Output of a DFT surrogate for possibly hypothetical materials.

an ML model of a dielectric-dependent hybrid with spin–orbit coupling run on β-Al1.25In0.25Ga0.5O3/β-AlxIn1−xGaO3 (x = 0.75) heterostructure on β-Al0.75Ga1.25O3(010) (remark: this method failed a lab check) finished: CBO (β-Al0.75In0.25GaO3 relative to β-Al1.25In0.25Ga0.5O3) = -0.24 eV
ML-r²SCAN run on Sr2SiO4 (space group Pbam) finished: direction-averaged coefficient of linear thermal expansion (CLTE) at room temperature = 12.9 ppm/K
ML-r²SCAN run on amorphous Si0.74Y0.19Al0.07Ox (remark: a learned potential made the glass) finished: formation energy = -3.09 eV/atom
ML-r²SCAN run on SiO2/HfO2 (amorphous, oxide dipole layer with Ge/Zr = 50/50, Ge + Zr dose: 3.6×10¹⁴ atoms/cm²) (remark: a learned potential made the glass; this method failed a lab check; the HfO2 is largely crystalline) finished: ΔVth = -0.083 V
ML-r2SCAN+rVV10 run on amorphous Zr0.48Hf0.32Y0.2Ox (remark: a learned potential made the glass) finished: formation energy = -3.74 eV/atom
an ML model of a dielectric-dependent hybrid with spin–orbit coupling run on BaZrxTi1−xO3 (x = 0.25)/KTaO3 heterostructure on KSbO3(001) (remark: this method failed a lab check) finished: CBO (KTaO3 relative to BaZr0.25Ti0.75O3) = 0.17 eV
ML-r2SCAN with HSE06 band edges run on GaIn3N4 (space group Pm), S on N's site, in the growth that favours it most (remark: further charges may be stable) finished: formation energy ΔEf with the Fermi level at the center of the bandgap = -0.09 eV
ML-r2SCAN+U+rVV10 run on Bi2Fe2O5 (space group No. 12) finished: G = 28.3 GPa
ML-r²SCAN run on Sr2Ge2S3 (space group No. 144) finished: electron effective mass m* = 0.47 mₑ
ML-r²SCAN run on La2Ir2Ge (space group C2/c) finished: G = 29.3 GPa
ML-r²SCAN run on film of crystalline ScZrC2 on HfO2 (remark: a learned potential made the glass) finished: work of adhesion Wad for rigid separation = 3.76 J m⁻²
ML-r²SCAN run on Hf4CuSi4 on BeTe(001) finished: interfacial energy = 0.91 J m⁻²